Estimates for ideal, clean interfaces

## P-31c Ti6O(0001) on F-43m CuI(111)B
ML-r2SCAN+rVV10 results
remark: this method failed a lab check: work of separation
work of separation: 2.1 J m⁻²